Surrogate-model predictions (not first-principles results)

Calculations on IrBiAc$_2$O$_8$ [P$\bar{1}$, #2] with ML-r2SCAN yield a low-frequency dielectric constant of 17.
Calculations on a-Sn$_{0.87}$Mg$_{0.1}$Ga$_{0.03}$O$_{1.885}$ with ML-r2SCAN (remark: a learned potential made the glass) yield a static relative permittivity of 14.
Calculations on the NiAs$_2$/GaN(000$\bar{1}$) contact with ML-r2SCAN yield an interface energy per unit area of 1.8 J/m2.
Calculations on the (100) surface of Rb3ReO5 [P212121] with ML-r2SCAN yield a surface energy γ of 0.3 J/m2.
With an ML model of the study of a defect (r2SCAN, against HSE06's band edges), we obtain for a Zr-for-Cu substitution in tetragonal Cu2ZnGeS4 [#121] (remark: further charges may be stable) a defect formation energy for a midgap Fermi level, minimized over the allowed atomic chemical potentials of 3.6 eV.
Calculations on a-As$_{27}$Ga$_{16}$S$_{57}$ with an ML model of a learned potential yield a ρ of 3.2 g/cm3.
With ML-r2SCAN, we obtain for IrNb$_3$V$_6$ [P2$_1$/m, #11] a heat of formation of -0.2 eV atom⁻¹.
Calculations on amorphous Si89Sc11 oxynitride with 40% N with ML-r2SCAN (remark: a learned potential made the glass) yield a static relative permittivity of 6.9.
Calculations on the NiZn/α-Ga$_2$O$_3$(0001) contact with ML-r2SCAN with HSE06 band edges (remark: this method failed a lab check) yield an electron injection barrier of 1.0 eV.
Calculations on a-La$_{0.58}$Ti$_{0.17}$Zr$_{0.14}$Sc$_{0.11}$O$_{1.655}$ with ML-r2SCAN with HSE06's shift (remark: a learned potential made the glass; this method failed a lab check) yield an estimated Tauc-plot optical bandgap of 4.7 eV.
Calculations on a-As$_8$S$_{49}$Te$_{43}$ with ML-r2SCAN+rVV10 (remark: a learned potential made the glass) yield an energy of formation from the elements of 0.1 eV atom⁻¹.
Calculations on the Al$_{0.0625}$Ga$_{0.9375}$As$_{0.5625}$Sb$_{0.4375}$/In$_{0.25}$Al$_{0.75}$As$_{0.4375}$Sb$_{0.5625}$ heterojunction, strained to InP (001) with ML-HSE06 + spin-orbit coupling (remark: this method failed a lab check) yield a conduction band offset E$_c$(second layer) − E$_c$(first layer) of 0.5 eV.
With ML-r2SCAN+rVV10, we obtain for C$_{26}$H$_{22}$Be$_2$F$_{14}$O$_4$S$_2$ [P$\bar{1}$, #2] an estimated E$_{gap}$ of 3.6 eV.
With ML-r2SCAN, we obtain for Hf$_7$NaO$_8$ [P$\bar{6}$m2, #187] an estimated E$_{gap}$ of 0.0 eV.
Calculations on V2SnO8 [P21/m] with ML-r2SCAN+U yield a bulk modulus B$_0$ of 49 GPa.
Calculations on HfSb$_2$ (hafnium diantimonide) [Cmcm, #63] with ML-r2SCAN+rVV10 yield a heat of formation of -0.4 eV atom⁻¹.
Calculations on Ti3Pd on amorphous Al2O3 with 4.5 O/nm² between them with ML-r2SCAN (remark: a learned potential made the glass; this method failed a lab check) yield a gate electrode EWF of 3.8 eV.
Calculations on Zn$_4$Ca$_3$Se$_2$O$_{11}$ [P2$_1$2$_1$2$_1$, #19] with ML-r2SCAN yield an estimated E$_{gap}$ of 3.6 eV.
With ML-r2SCAN, we obtain for Ga$_2$TiMgLi$_4$ [P$\bar{4}$m2, #115] a shear modulus of 37 GPa.
Calculations on Fe$_{69}$Ta$_{19}$Ti$_{12}$ metallic glass with ML-r2SCAN (remark: a learned potential made the glass) yield an energy of formation from the elements of 0.1 eV atom⁻¹.
Calculations on the P–S antisite pair in Pd$_3$P$_2$S$_8$ (palladium thiophosphate) [P$\bar{3}$m1, #164] (charge: 0) with ML-r2SCAN+rVV10 yield a close anti-site pair energy of 3.1 eV.
With ML-HSE06, we obtain for NiSr$_3$Ba [Pmn2$_1$, #31] an estimated E$_{gap}$ of 0.0 eV.
Calculations on BaCaBiSbO6 [P222] with ML-DD-RSH-CAM yield an estimated E$_{gap}$ of 3.8 eV.
With ML-r2SCAN, we obtain for KMg5Al4B11O28 [P2] a bulk modulus B$_0$ of 169 GPa.